# Output of a DFT surrogate for real and hypothetical materials

| formula | symmetry | system | method | remark | donor level (+1/0) above E$_{v}$ [eV] |
|---|---|---|---|---|---|
| Sm$_{3}$Au$_{3}$Bi$_{4}$ | I-43d, No. 220 | Zr$_{Sm}$ | ML-DD-RSH-CAM | further charges may be stable; 4f levels left out | 0.68 |
| Sc$_{3}$AlTe$_{6}$ | Cmc2$_{1}$, No. 36 | v$_{Te}$ | ML-r2SCAN+rVV10 with HSE06 band edges | further charges may be stable | 1.19 |
| ordered Zn$_{0.5}$Hg$_{0.5}$GeP$_{2}$ | I-4, No. 82 | v$_{P}$ | ML-DD-RSH-CAM | further charges may be stable | 0.40 |
| MgZn4Se5 | I-4m2 | Al on Zn's site | ML-r2SCAN with HSE06 band edges | further charges may be stable | 2.57 |
| Ge$_{2}$WO$_{7}$ | P-1, No. 2 | O$_{i}$ | ML-HSE06 hybrid DFT | further charges may be stable | 1.80 |
| RbTmO$_{2}$ | R-3m, No. 166 | Eu$_{Tm}$ | ML-r2SCAN with HSE06 band edges | further charges may be stable; 4f levels left out | 1.22 |
| ordered Hf$_{0.5}$Ti$_{0.5}$O$_{2}$ | P-1, No. 2 | Cl$_{O}$ | ML-HSE06 hybrid DFT | further charges may be stable | 3.91 |
| In$_{31}$NbTe$_{16}$Se$_{32}$ | Cm, No. 8 | F$_{Se}$ | ML-HSE06 hybrid DFT | further charges may be stable | 1.03 |